Formula	Symmetry	Functional	Hole eff. mass [m₀]
CaZnSiO4	P1	ML-r²SCAN	5.6
MgRb2GeCl6	No. 164	ML-r2SCAN+rVV10	2.34
Zn3LiK2F9	No. 221	ML-r²SCAN	1.50
VHo2Li7Ba2O11	No. 12	ML-r²SCAN	2.56